## Zr-Mn compound Zr11Mn4 (space group Fm-3m), migration of the Zr vacancy, path: the easiest
ML-r2SCAN on a learned potential's paths results
activation energy for migration: 0.7 eV

## AlGaN2(0001) with a VGe2 overlayer
ML-r2SCAN with HSE06 band edges results
remark: this method failed a lab check
electron barrier height: 1.9 eV